# A fitted model's guesses for real and hypothetical materials

Mg3AuGa3Ge2 [P-62m] by ML-r²SCAN => intraband plasma frequency 4.47 eV
Y3NiAl2 [Pnma] by ML-r²SCAN => intraband plasma frequency 1.89 eV
Al2 Mn4 N1 O1 [No. 164] by ML-r²SCAN => intraband plasma frequency 2.63 eV
La1 Mg2 Sr1 [No. 63] by ML-r²SCAN => intraband plasma frequency 2.41 eV
Ge1 Ru2 Si1 Y1 [No. 107] by ML-r²SCAN => intraband plasma frequency 4.58 eV
Pd2TeSe [R3m] by ML-r2SCAN+rVV10 => intraband plasma frequency 5.35 eV
Ba5Y4GaPd7Au [P4/mmm] by ML-r²SCAN => intraband plasma frequency 3.31 eV
Co9 La1 Ta2 [No. 166] by ML-r²SCAN => intraband plasma frequency 2.47 eV